# Machine-learning estimates for real and hypothetical materials (not simulated directly)

| compound | symmetry | theory | ε(0) |
|---|---|---|---|
| BaUBr6 | Cc, #9 | ML-r2SCAN and r2SCAN+rVV10 | 8.2 |
| Co2PdSe18Cl6 | P21/c, #14 | ML-r2SCAN and r2SCAN+rVV10 | 9.2 |
| PbTi3(P2O7)4 | R3, #146 | ML-r2SCAN+U and HSE06 | 11.2 |
| Fr2GeB4O9 | C2 | ML-r2SCAN, with HSE06's ε∞ | 6.33 |
| CdB2S4 | I-4, #82 | ML-DFT-r2SCAN | 8.9 |
| Na5Ni2(CO3)2(PO4)2 | Pm, #6 | ML-r2SCAN+U and HSE06 | 7.0 |
| Ca2V5NiO16 | P1, #1 | ML-PBEsol+U | 13.8 |
| NaTl2MoCl6 | P42/ncm, #138 | ML-r2SCAN+U and HSE06 | 13.5 |